However they are worded, all statements below give machine-learned estimates of the named method's results, not calculations or measurements. Some random noise has been added.

This section concerns Au on Si's site next to interstitial Sc in zinc-blende SiGe (F-43m, an ordered alloy), whose binding energy (positive if they attract) (between neutral defects) in surrogate HSE06 is 2.2 eV.
Density functional theory with surrogate r2SCAN+rVV10 puts the relaxed separation energy per unit area for Co(0001) bonded to Y2SiO5(-111) (X2 oxyorthosilicate type) with B at a dose of 6.6e14 cm^-2 in between (remark: this method failed a lab check: a work of adhesion's change between two substrates) at 2.05 J/m^2.
Question: For a film of Ag(111) on TaN-terminated Ta2N(-12-11) (ε-Fe2N type) with F at a dose of 8.8e14 cm^-2 at the interface (remark: this method has passed no lab check, and failed one on pairs that react), what is the interfacial work of separation (both surfaces relaxed, impurity retained by the one that binds it more strongly) in surrogate r2SCAN+rVV10? Answer: 0.6 J/m^2.
The surrogate HSE06 binding energy (positive if they attract) (between neutral defects) for lithium incorporated on the germanium sublattice adjacent to nickel incorporated on the silicon sublattice in zinc-blende GeSi (alloy in an ordered configuration) is 1.22 eV.
The association energy (neutral pair from neutral constituents, positive if bound) that surrogate HSE06 assigns to the Ni-Cl pair (Ni_i–Cl_i) in silicon is 0.63 eV.
Entry for Pb(001)/WO2(111) (tugarinovite type) with 7.3 atoms/nm² of Mg between film and substrate (remark: this method has passed no lab check, and failed one on pairs that react): surrogate r2SCAN+rVV10 relaxed separation work = 1.1 J/m^2.
As for an interface holding 1.1e15 atoms/cm² of C between Ru(0001) and Si-terminated La2SiO5(010) (X1 oxyorthosilicate type) (remark: not checked against measurements), the relaxed separation work with surrogate r2SCAN comes out at 0.8 J/m^2.
Turning to Pt(111) on IrO2(110) (rutile type) with S at 8.8 atoms per nm² trapped beneath the film (remark: this method has passed no lab check, and failed one on pairs that react), the surrogate r2SCAN+rVV10 relaxed film-substrate work of separation amounts to 1.17 J/m^2.
The best-site segregation energy obtained with surrogate r2SCAN for the CuS2/Si(110) heterointerface hosting one Ga atom in place of a host Si atom (remark: an idealized interface) is -0.6 eV.
We report the surrogate r2SCAN bulk-to-interface segregation energy for interstitial N at the interface of Si(111) with an overlayer of ErBi (remark: an idealized interface) as -3.46 eV.
What does surrogate r2SCAN+rVV10 give for the relaxed work of separation (cost per unit area of detaching the film, with the impurity on the more favourable face) of the Cu(111)/LiF(110) (rock salt type) boundary decorated with O at 13.4 atoms per nm² (remark: this method failed a lab check: a work of adhesion's change between two substrates)? about 0.8 J/m^2.
We consider the Ti–Li complex (TiZn–LiZn) in zinc-blende ZnS (F-43m, No. 216), for which the surrogate HSE06 pairing energy (neutral defects, positive = bound) is about 3.8 eV.
For one W atom in an interstitial position added to a complex of one vacancy and four In on adjoining lattice sites in silicon (Si) (remark: all defects neutral), the stepwise interstitial binding energy at the surrogate HSE06 level of theory is 1.3 eV.
The value we adopt for the surrogate HSE06 binding energy (positive if they attract) (between neutral defects) of the ($\mathrm{Br_{N}}$–$\mathrm{Au_{Si}}$) defect complex in β-silicon nitride is 7.07 eV.
When a complex of a substitutional arsenic impurity at the silicon site and a ruthenium interstitial in zincblende Si0.5Ge0.5 (ordered alloy) is treated with surrogate HSE06, the association energy (energy cost of separating the pair) for neutral defects is 0.4 eV.
